compound; space group; method; intrinsic resistivity at 300 K [micro-ohm cm]
AlTi3N5; Pbam; ML-DFT-PBEsol; 59
CdV₆Mn₃Se₁₅; P6₃/mmc; ML-PBEsol + SOC; 219
RuSc₂Ge; P4/mmm; ML-DFT-r2SCAN; 19.6
Fe₁₇Y₂C₃; R-3m; ML-DFT-r2SCAN; 70
FeMo₂Ta₃; P4/mmm; ML-DFT-r2SCAN; 15.2
Pb₆PtSn; Pm-3m; ML-DFT-r2SCAN; 48
Sn₃Te₄; Pm-3m; ML-DFT-r2SCAN; 52
Nb5Cu4P4; I4/m; ML-DFT-r2SCAN; 42.2
InNb₄C₂As; P-6m2; ML-DFT-r2SCAN; 25.6
Os₄RhHfSc₂; P4/mmm; ML-DFT-r2SCAN; 8.0
Ga₃Ti; I4/mmm; ML-DFT-r2SCAN; 13.0
Al₃Sr; P6₃/mmc; ML-DFT-r2SCAN; 24.2
ordered CoAl₀.₅Ga₀.₅; Im-3m; ML-DFT-PBEsol; 5.0
Zn₂CrNb₃C; Fd-3m; ML-DFT-PBEsol; 130
Ti₅B₈C; R-3m; ML-PBEsol + SOC; 8.8
RhRe; Pm-3m; ML-DFT-PBEsol; 9.4
Lu₃Sr₄LiS₈; R-3m; ML-DFT-r2SCAN; 26.8
Pt2Sc3; P63/mmc; ML-PBEsol + SOC; 97
Ti₃N₂; R-3c; ML-DFT-r2SCAN; 43.5
AgCoLa₃; C2/m; ML-DFT-PBEsol; 152
Ni₃Mo₂Nb₃; P-1; ML-DFT-r2SCAN; 62
Zn₅O₄S; R-3m; ML-DFT-r2SCAN; 39.2
ordered Hf₀.₈Zr₀.₂P; P-3m1; ML-DFT-r2SCAN; 27.4
Ga₂CoSc₂; C2/m; ML-DFT-r2SCAN; 80
Yb₂Y₈MgGe₂Ir; P1; ML-DFT-r2SCAN; 157
CrRuGe; P63/mmc; ML-DFT-PBEsol; 56
VCr₃N₂; P-3m1; ML-DFT-PBEsol; 52
TcTiB₂; Amm2; ML-DFT-r2SCAN; 22.4
Co4Au3S; I-42m; ML-DFT-r2SCAN; 31.8
SbTe₅; P2/m; ML-DFT-PBEsol; 31.5
Ru3Pt2; C2/m; ML-DFT-r2SCAN; 16.1
VMoPd2; P-3m1; ML-DFT-r2SCAN; 30.0